Estimates, from a fitted model

# ML-estimated shear modulus G [GPa]; ML-estimated volume per atom [Å³ per atom]; ML-estimated Debye θ [K]; ML-estimated total thermal conductivity [W/(m K)]
Ta₀.₉₅P₀.₀₅Cl₅ = 6.6 27.2 142 1.0
Bi₀.₄₅Sb₁.₅₅Te₃ = 19 32.3 166 1.2
AlMnSi = 120 12.60 688 10
Ba14Al4Cu2N7 = 16 29.4 184 0.79
Pd6Sn5 = 38 18.43 237 18
Be₀.₂₅Cd₀.₇₅S = 24 21.8 266 3.4
Mo₀.₉P₀.₁ = 110 14.99 396 17
CsEuGeS₄ = 12 27.7 184 1.2
Al₂BaDy₂O₇ = 100 12.15 515 2.9
IrSTi2 = 79 15.17 340 8
Ni₄RuY = 69 14.03 381 22
Ca₂LuO₆Ta = 90 12.83 453 2.7
Zn₀.₂₅Cu₀.₇₅SeO₄ = 24 13.05 323 2.4
Al₂Cd₃Ge₃O₁₂ = 71 10.91 496 3.7
P-62m GdHfS = 51 21.6 248 9
P-3m1 BaCa2Sb2 = 19 38.0 211 2.9
Ga₀.₃Hf₂.₇Si = 90 19.05 316 16
Mn₂.₄₃Fe₀.₄₇Ca₀.₁₁₀₄Sr₀.₀₀₉₆Al₁.₉₈Si₃O₁₂ = 100 9.84 727 4.3
Fe2TeO4 = 34 13.19 345 1.9
GeLiTb = 51 20.4 342 2.8
Re₃W₅ = 150 15.33 367 30
Pr2W0.94Mo0.06O6 = 54 14.06 367 2.3
MgH7C3NS6 = 6.7 15.33 252 1.6
P63/mmc Eu2ZnSn2 = 26 28.5 207 3.0